Estimates for ideal, clean interfaces

Ba2In2O5(100)/LaSeF(10-10) junction | ML-estimated r2SCAN+rVV10 | ideal work of separation (W_sep) 1.6 J/m²
hexagonal Co(0001)/RuGa2(001) junction | ML-estimated r2SCAN+rVV10 (remark: this method failed a lab check: work of separation) | ideal work of separation (W_sep) 3.7 J/m²
YGe3(001)/Sc2C(0001) junction | ML-estimated r2SCAN+rVV10 | ideal work of separation (W_sep) 2.6 J/m²
Nb5Ge3(110)/YZn(100) junction | ML-estimated r2SCAN+rVV10 | ideal work of separation (W_sep) 3.3 J/m²
LaRh(001)/Ni2Si(001) junction | ML-estimated r2SCAN+rVV10 | ideal work of separation (W_sep) 3.3 J/m²
AuSn(10-10)/Pd(111) junction | ML-estimated r2SCAN+rVV10 | ideal work of separation (W_sep) 2.8 J/m²
P63/mmc Hf(10-11) on P212121 BaSiO3(001) | ML-estimated r2SCAN+rVV10 (remark: this method failed a lab check: work of separation) | ideal work of separation (W_sep) 1.5 J/m²
Amm2 KNbO3(010) on Pnma Sb2S3(100) | ML-estimated r2SCAN+rVV10 | ideal work of separation (W_sep) 0.5 J/m²
Zn(0001)/CuPN2(101) junction | ML-estimated r2SCAN+rVV10 (remark: this method failed a lab check: work of separation) | ideal work of separation (W_sep) 2 J/m²
NbB(001)/ThIr5(11-21) junction | ML-estimated r2SCAN+rVV10 | ideal work of separation (W_sep) 5.3 J/m²
P213 CoSi(100) on I4/mmm WSi2(001) | ML-estimated r2SCAN+rVV10 | ideal work of separation (W_sep) 4.1 J/m²
V5Si3(100)/HfN(100) junction | ML-estimated r2SCAN+rVV10 | ideal work of separation (W_sep) 4.9 J/m²
SrCaGe(001)/SnNb2O6(100) junction | ML-estimated r2SCAN+rVV10 | ideal work of separation (W_sep) 1.5 J/m²
Cmcm BaPd(010) on I4/mcm W2B(101) | ML-estimated r2SCAN+rVV10 | ideal work of separation (W_sep) 1.9 J/m²
Pm-3m Sr3BiN(110) on P21/c As2Se3(010) | ML-estimated r2SCAN+rVV10 | ideal work of separation (W_sep) 0.9 J/m²
P-6m2 WC(10-11) on P21/m Bi2In4S9(001) | ML-estimated r2SCAN+rVV10 (remark: this method failed a lab check: work of separation) | ideal work of separation (W_sep) 2.6 J/m²
CaAgP(10-10)/CuBr(111)A junction | ML-estimated r2SCAN+rVV10 | ideal work of separation (W_sep) 1.8 J/m²
ferroelectric orthorhombic HfO2(100)/TlAgTe(100) junction | ML-estimated r2SCAN+rVV10 | ideal work of separation (W_sep) 0.4 J/m²
TaSi2(10-10)/PbTe(110) junction | ML-estimated r2SCAN+rVV10 (remark: this method failed a lab check: work of separation) | ideal work of separation (W_sep) 1.6 J/m²
Al(100)/HfTe2(0001) junction | ML-estimated r2SCAN+rVV10 | ideal work of separation (W_sep) 0.4 J/m²
Im-3m K(110) on Pm-3m HoTl(111) | ML-estimated r2SCAN+rVV10 | ideal work of separation (W_sep) 0.9 J/m²
NiAl(110)/ThTe(110) junction | ML-estimated r2SCAN+rVV10 | ideal work of separation (W_sep) 2.1 J/m²
TiRu(110)/AuSn4(001) junction | ML-estimated r2SCAN+rVV10 | ideal work of separation (W_sep) 2.8 J/m²
Rh(100)/Zr2N2S(0001) junction | ML-estimated r2SCAN+rVV10 (remark: this method failed a lab check: work of separation) | ideal work of separation (W_sep) 2.8 J/m²